Crystal; Symmetry; Method; Real part of the refractive index for E ∥ c at 589 nm
Cl₆CsSbTa; P312; ML-r2SCAN+rVV10 shifted to the HSE06 gap; 1.88
BCd₂FN₂; Pnma; ML-r2SCAN shifted to the HSE06 gap; 2.04
F₆GeNaPr; P3; ML-r2SCAN shifted to the HSE06 gap; 1.65
CCaCuF₂O₃; Pbcm; ML-r2SCAN shifted to the HSE06 gap; 1.63